{"formula": "C₄Se₉", "sg": "Pca2₁, orthorhombic", "case": "Br on the Se site", "xc": "ML-HSE06", "remark": "further charges may be stable", "charge-state transition level (+1/0) referenced to the VBM [eV]": 0.85}
{"formula": "Nb6Al3As7", "sg": "P-3m1", "xc": "ML-r²SCAN+rVV10", "estimated band gap [eV]": 0.00}